{"formula": "ZrIn3", "sg": "P63/mmc", "case": "(11-22) surface", "xc": "ML-r²SCAN+rVV10", "work function [eV]": 4.22}
{"formula": "Yb3Si5/4H-SiC(0001) Schottky contact", "xc": "ML-DFT (r2SCAN)", "interface energy [J/m²]": 1.99}
{"formula": "Cl35Nb9Se2Ta6Te3", "sg": "P-1", "xc": "ML-r²SCAN+rVV10", "hole mass [m_e]": 8.9}
{"formula": "amorphous SnSiGaOx (Sn:Si:Ga = 61:21:18)", "xc": "ML-DFT (r2SCAN)", "remark": "a learned potential made the glass", "static dielectric constant": 11.6}
{"formula": "(110) AlLiSiTe4 surface", "sg": "I222", "xc": "ML-DFT (r2SCAN)", "surface energy [J/m2]": 0.24}
{"formula": "Si/Si0.75Ge0.25 heterostructure grown on GaAs(110)", "xc": "ML-HSE06 + spin-orbit coupling", "remark": "this method failed a lab check", "electron barrier from the first layer into the second [eV]": 0.15}
{"formula": "Er3Pt6Ga2", "sg": "Im-3m", "xc": "ML-DFT (r2SCAN)", "resistivity at 300 K [μΩ cm]": 69}
{"formula": "In3Mg5Sr10Zn8Zr6", "sg": "P1", "xc": "ML-DFT (r2SCAN)", "shear modulus [GPa]": 21.3}
{"formula": "amorphous LaZrTaOx (La:Zr:Ta = 41:40:19)", "xc": "ML-DFT (r2SCAN)", "remark": "a learned potential made the glass", "static dielectric constant": 23.5}
{"formula": "Zn2GeSiN4", "sg": "Pmn21", "case": "(120) surface, from the bulk band edges", "xc": "ML-hybrid DFT (HSE06)", "ionization potential [eV]": 6.51}
{"formula": "OsB2/GaP(110) Schottky contact", "xc": "ML-DFT (r2SCAN)", "interface energy [J/m²]": 1.56}
{"formula": "GaAs/In0.375Al0.375Ga0.25As heterostructure grown on GaAs(001)", "xc": "ML-HSE06 + spin-orbit coupling", "remark": "this method failed a lab check", "hole barrier from the first layer into the second [eV]": 0.06}